Rough figures, taken from calculations and perturbed at random.

Based on approximate HSE06, the binding energy (positive if they attract) (between neutral defects) for Al on Zn's site next to Sn on Ga's site in InGaZnO4 (P2/m, an ordered alloy) is estimated at -0.94 eV.
For the binding energy (positive if they attract) (F_i(-1) + H_i(+1) → F_i–H_i(0)) of an interstitial H atom complexed with an interstitial F atom (H(i)–F(i)) in α-quartz SiO2 (remark: F_i can rearrange into a lower defect), approximate r²SCAN yields 2.15 eV.
The approximate PBE0 number for the transition level above valence band (0/-1) of a vacancy on the O sublattice (VO) in baddeleyite-type HfO2 is about 5.8 eV.
Approximate r²SCAN | the interface of In0.5Al0.5P on In0.5Ga0.5P(001) | valence band offset (In0.5Al0.5P less In0.5Ga0.5P) | about -0.36 eV
System: C on O's site next to interstitial H in β-Ga2O3 (C2/m); functional: approximate r²SCAN; metastable transition level above valence band (+1/0): about 1.20 eV.
Estimated migration barrier (in all three dimensions) for He(i) migration in ordered zinc blende Si0.5Ge0.5 (q=0) (approximate HSE06): 0.60 eV.
When rhombohedral IrF3(10-14) covered by cubic HfO2(110) is treated with approximate r2SCAN+rVV10 with HSE06 band edges, the conduction offset (film less substrate) is 0.9 eV.
With the approximate r2SCAN+rVV10 with HSE06 band edges functional, the valence offset (film less substrate) for orthorhombic BaCu2Se2(101) covered by monoclinic As2Te3(001) works out to about -0.1 eV.
The approximate r²SCAN result for the partition energy (inside Si0.75Ge0.25 less inside Si) of Li as an interstitial at the interface of Si0.75Ge0.25 on Si(001) (1.69×10¹⁴ per cm²) (remark: the alloy is an ordered stand-in) is about -0.02 eV.
The electron barrier from the first layer into the second obtained with approximate HSE06 + spin-orbit coupling for a Zn0.4375Cd0.5625S0.5625Te0.4375/GaAs0.4375P0.1875Sb0.375 heterostructure, (110) orientation, at the in-plane lattice constant of InP (remark: this method failed a lab check: barrier for electrons) is -0.1 eV.
Approximate r²SCAN predicts the solute-vacancy binding energy (positive if they attract) for vacancy-assisted diffusion of substitutional Cu on Ag sites in fcc Ag to be about 0.02 eV.
For reference, the approximate r²SCAN migration barrier (in all three dimensions) for vacancy-assisted diffusion of substitutional Re on Ti sites in C54 TiSi2 (remark: In r2SCAN the search met a form with two or more host atoms on other elements' sites, 1.6 eV under the path's top) is about 4.98 eV.
For a N dopant on an O site complexed with a Hf dopant on a Ga site (NO–HfGa) in β-Ga2O3, approximate HSE06 gives the binding energy (positive if they attract) (Hf_Ga(+1) + N_O(+1) → Hf_Ga–N_O(+2)) as -0.68 eV.
This section concerns the H interstitial at the interface between Ge and the Si(001) substrate (1.69 × 10¹⁴ atoms per square centimeter), whose energy relative to the main interface site (as an interstitial, in the interface) in approximate r²SCAN is about -0.1 eV.
